According to ML-r2SCAN+rVV10, Au(111) on PtSi(011) (MnP structure) (remark: this method failed a lab check) has an ideal work of separation (W_sep) of 2.27 J/m². At the ML-DFT (r2SCAN) level, hexagonal Bi₃O₇Si in P6₃, No. 173 shows an estimated Eg of 0.00 eV. At the ML-r2SCAN+rVV10 level, bilayer Nb3Te4 (remark: this method failed a lab check) shows an interfacial work of separation of 0.394 J/m². According to ML-DFT (r2SCAN), NaGe3P3 in P4212 has a shear modulus of elasticity of 20.8 GPa. According to ML-DFT (r2SCAN), Mn and Fe on each other's sites in MnFe in R-3m (charge: 0) has a ΔE for site exchange of a nearby atom pair of 0.02 eV. At the ML-hybrid DFT (HSE06) level, the point defect Si_Ga in tetragonal AgGaO₄Zn₂ in I4̄2m, No. 121 (remark: further charges may be stable) shows an E(0/+) - E_VBM of 1.60 eV. At the ML-DFT (r2SCAN) level, YNi3 on CdSe(10-10) shows a γ_int of -0.55 J/m². According to ML-r2SCAN+rVV10, the (101) surface of Ba3Rh in Pnma has an electron work function of 2.31 eV. At the ML-r2SCAN+rVV10 with HSE06 band edges level, the LiB₃O₅(100)/MgTe(101̄0) heterojunction shows a valence band offset Ev(LiB₃O₅) − Ev(MgTe) of -4.35 eV. According to ML-r2SCAN+U, with HSE06's ε∞, SrRu2O6 in P63/mcm has a static dielectric constant κ of 16.4. According to ML-DD-RSH-CAM with spin-orbit coupling, monoclinic RbH₂PO₄·H₂O in P2₁/c, No. 14 has an estimated Eg of 10.45 eV. According to ML-DFT (r2SCAN), a HfPt₃/InGaAs₂(110) Schottky contact has a γ_int of 1.06 J/m². At the ML-DFT (r2SCAN) level, cubic Ca₂O₁₁Ta₂Zr₂ in I4̄3d, No. 220 (at 300 K) shows a lattice thermal conductivity κl in the absence of isotopic disorder of 2.24 W/(m K). According to ML-HSE06 + SOC, the GaN–Mg₀.₁₂₅Cd₀.₂₅Zn₀.₆₂₅O heterointerface on a (0001) In₀.₁₂₅Ga₀.₈₇₅N substrate (remark: this method failed a lab check) has a conduction band offset Ec(Mg₀.₁₂₅Cd₀.₂₅Zn₀.₆₂₅O) − Ec(GaN) of -0.70 eV. According to ML-r2SCAN and r2SCAN+rVV10, cubic P₁₆SSe₇Sr₃₂ in Fd3̄m, No. 227 has a clamped-ion dielectric permittivity ε(∞) of 5.02. According to ML-r2SCAN+rVV10 with HSE06 band edges, the Sr₃V₂O₈(0001)/hexagonal ZnS(101̄0) [4H polytype] heterojunction, fit 3 has a valence band offset Ev(Sr₃V₂O₈) − Ev(ZnS) of -1.46 eV.